Machine-learning estimates, not calculations

[ML-predicted r2SCAN+rVV10] monoclinic MoO2(10-1) grown on SrCaGe(001) (remark: this method failed a lab check: work of separation): separation work = 1.6 J/m²
[ML-predicted r2SCAN+rVV10] LaRh2(100) grown on In(110): separation work = 2.6 J/m²
[ML-predicted r2SCAN+rVV10] V2AlC(0001) grown on hexagonal CdS(0001)A (remark: this method failed a lab check: work of separation): separation work = 2.9 J/m²
[ML-predicted r2SCAN+rVV10] IrGe(011) grown on Ni2Si(100): separation work = 3.1 J/m²